Machine-learning estimates, not calculations

estimated hybrid DFT (HSE06) run on monoclinic HfO2 in P21/c, Mo on Hf's site next to Si on O's site (remark: shallow levels aren't counted) finished: trap level Et − Ev (2-/3-) = 5.12 eV
surrogate hybrid DFT (HSE06) run on beta-Ga₂O₃, Li–vacancy complex (Liᵢ–V_{Ga}) (remark: shallow levels aren't counted) finished: trap level Et − Ev (1-/2-) = 1.71 eV
ML-hybrid DFT (HSE06) run on 4H-SiC in P6₃mc, #186, H–Cl complex (Hᵢ–Clᵢ) (remark: shallow levels aren't counted) finished: trap level Et − Ev (2+/0) = 1.17 eV